These calculated values have been blurred a little, so none is exact

Crystal  Symmetry  Case  Functional  Remark  Result
m-HfO2  -  substitutional niobium on the hafnium sublattice beside barium at a hafnium site  approximate HSE06  -  location of ε(-1/-2) above the valence band edge 4.24 eV
Ga2O3  C2/m  W_i in charge state +6, β-phase  approximate r2SCAN  r2SCAN's barrier changed by +0.30 eV from the smaller supercell to the larger, so it may not be converged in the cell's size; The r2SCAN search in 90 sites also met a path whose top is at only about 1.7 eV  migration barrier (along [0 1 0]) 1.32 eV
wurtzite GaN  P63mc  Sc on Ga's site next to a vacancy of N  approximate HSE06  -  association energy for Sc_Ga(0) + v_N(+2) → Sc_Ga–v_N(+2) 0.41 eV
α-Al2O3  -  1NN complex of a single La atom replacing Al with a single Ge atom replacing Al  approximate HSE06  some electrons of Ge_Al–La_Al(-3) may be the host's own; some electrons of Ge_Al(-3) may be the host's own  binding energy (positive if they attract) (Fermi level at the conduction band's bottom) 0.83 eV
crystalline InGaZnO4, with Ga and Zn ordered in rows  -  V_O defect next to a vacant O site  approximate HSE06  v_O–v_O(+4) may not be converged  binding energy evaluated at the valence band's top -0.66 eV
HfZrO4  Pc  complex of Mg on the Hf sublattice and one H atom in an interstitial position at nearest-neighbour separation, an ordered alloy  approximate HSE06  the host may rearrange around Mg_Hf–H_i(+1)  (+1/-1) level measured from the valence band maximum 0.93 eV
silicon  -  Au at a site normally held by Si with substitutional Se on the Si site as its nearest neighbour  approximate HSE06  -  neutral binding energy 2.29 eV
zinc-blende GaP  -  Al substituting Ga and migrating via a Ga vacancy carrying total charge -3  approximate r2SCAN  -  diffusion barrier (in all three dimensions) 1.44 eV
SiGe, ordered as zinc blende (the real alloy is random)  -  B on the Ge sublattice adjacent to P on the Ge sublattice  approximate HSE06  -  binding energy at E_F = the valence band's top 0.28 eV
wurtzite ZnO  -  Li on Zn's site next to a vacancy of Zn  approximate HSE06  a level of Li_Zn(0) may be missing; Li_Zn probably holds its hole too weakly here  charge-neutral pair binding energy 0.3 eV
4H-SiC  -  complex of fluorine on the carbon site and phosphorus substituting for carbon  approximate HSE06  -  transition level above valence band (+2/+1) 2.83 eV
hexagonal BN  -  O_N substitution beside a B atom occupying a N site  approximate HSE06  -  pair binding energy at total charge -1 2.53 eV
β-Si3N4  -  O interstitial and a single O atom replacing N on neighbouring sites  approximate HSE06  the host may rearrange around O_N(0)  binding energy with pair and constituents neutral 4.25 eV
rutile SnO2  -  Al-on-Sn substitution directly beside Al at a site normally held by Sn  approximate HSE06  -  association energy for Al_Sn(0) + Al_Sn(+1) → Al_Sn–Al_Sn(+1) 0.42 eV
C  Fd-3m  Ge_C-H_i complex  approximate HSE06  Ge_C–H_i(0) is lower with its parts further apart  complex binding energy for total charge 0 -0.15 eV
2H-AlN  -  Sc on Al's site next to Ti on Al's site  approximate HSE06  -  binding energy (attraction positive) for Sc_Al(0) + Ti_Al(-1) → Sc_Al–Ti_Al(-1) 0.26 eV
quartz-type GeO2  -  F at a site normally held by O with the V_Ge defect as its nearest neighbour  approximate HSE06  F_O–v_Ge(-3) may not be converged; F_O–v_Ge can rearrange into a lower defect  transition level below conduction band (-1/-3) 1.65 eV
m-ZrO2  -  La atom occupying a Zr site next to an Y_Zr substitution  approximate HSE06  the host may rearrange around La_Zr–Y_Zr(+2); the host may rearrange around La_Zr(+1); the host may rearrange around Y_Zr(+1)  binding energy (positive if they attract) (La_Zr(+1) + Y_Zr(+1) → La_Zr–Y_Zr(+2)) 0.85 eV
In0.5Ga0.5As, with In and Ga in alternate (001) planes (the real alloy is mostly random)  -  Ni in interstitial configuration in the +1 charge state, unpaired electrons: 1  approximate r2SCAN  The search reached its limit of time before it had tried every likely hop, so a lower path is likelier than usual  migration barrier (within the (0 0 1) plane) 0.74 eV
zinc-blende GaAs  -  Be substituting for Ga with Cu substituting for Ga as its nearest neighbour  approximate HSE06  -  (-1/-2) level measured from the valence band maximum 0.32 eV